Properties predicted by machine learning for known or invented materials.

[ML-r2SCAN] B₈Co₇₂P₂₀ metallic glass (remark: a learned potential made the glass): density ρ = 7.87 g cm⁻³
[ML-r2SCAN] a-Y₀.₅Si₀.₃₆Ta₀.₁₄OxNy (N/(N+O) = 0.34) (remark: a learned potential made the glass): formation energy per atom (ΔE_f) = -2.68 eV/atom